Estimates, from a fitted model

For each compound: ML-estimated band gap [eV]; ML-estimated nanoindentation hardness [GPa]; ML-estimated Young's modulus E [GPa]
LiSbPbSe₃: 0.90 0.8 40.9
CsLu₂Ag₃Se₅: 1.77 1.4 55
Ho₂CdS₃.₉₆Se₀.₀₄: 2.47 2.9 66
Hf₂SeO₃: 3.33 8 190
Nd₃Nb₂P₅O₂₂: 4.11 6.5 100
Cs2Ba2TlCl3F4: 5.32 1.0 30.6
Sr2Mn2As2S: 0.92 3.4 78
KZn₂BI₂O₃: 5.39 2.6 32.3
Ca₄Pr₀.₂In₀.₈B₃O₁₀: 5.27 6.3 110
Rb₀.₈Cs₀.₂Br: 6.77 0.11 17.3
VSNO₂: 1.83 3.4 41.8
ZnFe1.55Au0.45O4: 1.67 8 165
Gd1.2Sb0.8Te3: 0.32 1.4 55
SrScSi₄N₇: 4.58 19 303
SrCdGa₂SiS₇: 3.46 4.0 58
Cu₁.₈SiNi₀.₂S₃: 1.64 4.1 87
Ag₃PbSb₃O₀.₂S₆.₈: 1.45 0.9 39.0
EuZnPr₅O₁₀: 3.06 9 146
Cs₂SnI₃.₇₆Cl₂.₂₄: 1.86 0.68 13.1
NaAs₀.₉₅Sb₀.₀₅Se₂: 1.72 0.8 27.9
Rb2BaAs0.05Nb1.95Se11: 1.49 1.4 28.1
Tb₀.₉Nd₀.₁AsO₄: 5.40 6.0 144
AlCuHgTe₃: 1.12 1.6 53
NdHO2: 5.08 5.0 105
Na₃SbTe₀.₃Se₂.₇ (No. 198): 1.82 1.1 29.6
Na4ZnP2: 1.67 1.9 33.6
Mn₁.₂Ag₀.₈SnAs₂S₆: 1.62 1.4 47.7
Ca2NdNbTc6O27: 2.67 3.8 57
Zn₀.₂Mn₀.₈Ga₂Se₄: 2.51 2.6 55
Bi1.96Sb0.04YO4Cl: 2.43 3.3 96
S₂TeY₂: 2.42 2.8 69
Nd₀.₉₇La₀.₀₃CoO₂.₉₈₅: 0.89 12 224